At the ML-r²SCAN level, Pm31CaN31S [I4mm, no. 107] (remark: 4f levels left out) shows an estimated bandgap energy of 0.33 eV.

According to ML-PBEsol, MnCo2Pt3 intermetallic [Cmmm, no. 65] has an intrinsic resistivity at 300 K of 7.7 uOhm cm.

According to ML-r²SCAN, HgTaSbO6 [P-31c, no. 163] has an elastic shear modulus of 35.3 GPa.

At the ML model of a dielectric-dependent hybrid+SOC level, the junction between Y0.5La0.5GaO3 and AgSb0.5Ta0.5O3 grown on SrTiO3(001) (remark: this method failed a lab check) shows a CBO (AgTa0.5Sb0.5O3 relative to La0.5Y0.5GaO3) of -1.67 eV.

According to ML-r2SCAN+rVV10, amorphous 28.2Al2O3–52.6SiO2–19.2CaO (mol%) (remark: a learned potential made the glass) has a mass density (ρ) of 2.69 g/cc.

At the ML-r2SCAN+rVV10 level, C10H11NO4 [P-1, no. 2] shows a formation energy per atom of -0.34 eV/atom.

According to ML-r2SCAN+rVV10, amorphous As39P20Se41 (remark: a learned potential made the glass) has a mass density (ρ) of 4.15 g/cc.

According to ML-HSE06+SOC, ZnSe0.125Te0.875/InP on InAs0.5P0.5(001) (remark: this method failed a lab check) has a CBO (InP relative to ZnSe0.125Te0.875) of -0.97 eV.

According to an ML model of a learned potential, amorphous Si0.66Al0.28Y0.06O1.22N0.407 has a mass density (ρ) of 2.80 g/cc.

According to ML-HSE06+SOC, the junction between AlSb and Ga0.625Al0.375Sb grown on InAs(110) (remark: this method failed a lab check) has a CBO (Al0.375Ga0.625Sb relative to AlSb) of -0.08 eV.

According to ML-r2SCAN+rVV10 with HSE06 band edges, P41212 SiO2(100) on P21/c As2Se3(010) has a VBO (SiO2 relative to As2Se3) of -3.18 eV.

At the ML-r2SCAN+rVV10 level, P6/mmm TiB2(0001) on Pm-3m Ca3PN(110) (remark: this method failed a lab check) shows an interface separation energy of 1.67 J/m2.